A (1 1 0)-oriented surface of CaCd₂F₆ (space group No. 136) was studied in ML-r2SCAN+rVV10, where its specific surface energy equals 0.6 J/m^2.